Formula	Space group	Theory	Hydrostatic bulk modulus [GPa]
Y3Sc3Si2Te3As	C2/m	ML-r2SCAN+rVV10	73
Mg2Sn	P-62m	ML-r²SCAN	47
Mn3NiAs4	P2/m	ML-r²SCAN	79
Mn3Sn7	Cmmm	ML-r²SCAN	53
Li2Tm2Si3	Cmcm	ML-r²SCAN	77
Sr7Sb3N2	I4/mmm	ML-r2SCAN+rVV10	45
PbTiO2	P2/c	ML-r2SCAN+U	96
CaCuRhO4	C2/c	ML-r2SCAN+U	120
Lu4(Se4O10)(MoO4)4	P-1	ML-r²SCAN	61
Sc2Zn2Sn	P4/mbm	ML-r²SCAN	83
Ag4RhCl7	F-43m	ML-r²SCAN	33
V5CrRu4	P4/mmm	ML-r²SCAN	222
WRh4Pt7	P-1	ML-r²SCAN	281
CsSeCN	Pnma	ML-r2SCAN+rVV10	14
TbZn6Sn6	P6/mmm	ML-r²SCAN	66
Ca2Ni6P5	I4/mmm	ML-r²SCAN	136
RuNb2Te4	P-1	ML-r2SCAN+rVV10	48
SrGdSc2Cu8As5	Ima2	ML-r2SCAN+rVV10	101
La2Rh2Au3	C2/m	ML-r²SCAN	106
LiAuF2	C2/m	ML-r²SCAN	50
CsCo3O6	Pbcn	ML-r²SCAN	50
VRhB3	Cmcm	ML-r²SCAN	289
W4Ir4In3Ga	P-43m	ML-r²SCAN	218
Al6Sb4Te3	Cc	ML-r2SCAN+rVV10	43
HfZrInPt	P4mm	ML-r²SCAN	130
FeZnO2	R-3m	ML-r2SCAN+U	172
KTbAl3Te5Se2	P-1	ML-r²SCAN	19
La4PbS3	I4/mmm	ML-r2SCAN+rVV10	72
Zr5TaRu4	P4/mmm	ML-r²SCAN	178
Sr2Ta4Nb6Ru5	Cmcm	ML-r²SCAN	109
ordered Hf2In0.5Al0.5	C2/m	ML-r²SCAN	111
Ba2PdSi3	P-3m1	ML-r²SCAN	59